# Neural-network predictions for real and hypothetical materials (not simulated directly)

## Ge(001) with a PtIn2 overlayer
ML-r2SCAN with HSE06 band edges results
remark: this method failed a lab check
n-type Schottky barrier height: 0.69 eV

## LaPd3 on Ge(110)
ML-r2SCAN with HSE06 band edges results
remark: this method failed a lab check
n-type Schottky barrier height: 0.60 eV

## c-BN(110) with a NiGa overlayer
ML-r2SCAN with HSE06 band edges results
remark: this method failed a lab check
n-type Schottky barrier height: 2.71 eV

## c-BN(110) with an YAu overlayer
ML-r2SCAN with HSE06 band edges results
remark: this method failed a lab check
n-type Schottky barrier height: 2.61 eV

## 3C-SiC(110) with a PdSb2 overlayer
ML-r2SCAN with HSE06 band edges results
remark: this method failed a lab check
n-type Schottky barrier height: 0.65 eV

## InAlAs2(001) with a PdSn overlayer
ML-r2SCAN with HSE06 band edges results
remark: this method failed a lab check
n-type Schottky barrier height: 0.62 eV

## GaN(10-10) with an Yb overlayer
ML-r2SCAN with HSE06 band edges results
remark: this method failed a lab check
n-type Schottky barrier height: 0.97 eV

## ZnO(10-10) with an Ir2Si overlayer
ML-r2SCAN with HSE06 band edges results
remark: this method failed a lab check
n-type Schottky barrier height: -0.12 eV